# Properties predicted by machine learning for materials that may not exist

[ML-r2SCAN meta-GGA] TiFe15Ge8 (space group P63/mmc): direction-averaged coefficient of linear thermal expansion (CLTE) at room temperature = 13.8 ppm/°C